Surrogate-model predictions

| Crystal | Space group | System | Theory | Remark | Result |
|---|---|---|---|---|---|
| diamond cubic Si | Fd-3m | interstitial Li next to interstitial Na | ML-estimated HSE06 | shallow levels aren't counted | +2/0 level, VBM-referenced 0.98 eV |
| cubic GaAs | - | In occupying one Ga site immediately neighbouring a single Mo atom replacing Ga | surrogate HSE06 | shallow levels aren't counted | position of the 0/-1 level above the VBM 1.2 eV |
| 4H-SiC | P63mc | V_C-Li_i complex | ML-estimated HSE06 | shallow levels aren't counted | energy of the +3/+2 transition above the valence band top 0.78 eV |